## bilayer Hg2Bi2Se5
ML-r2SCAN+rVV10 results
remark: this method failed a lab check
separation work: 0.374 J m⁻²